Machine-learning estimates, not calculations

Calculations on Cu2SiSe3(010) [Cc] deposited on SrNb2O6(010) [P21/c] with ML-estimated r2SCAN+rVV10 yield a work of separation of 0.74 J/m².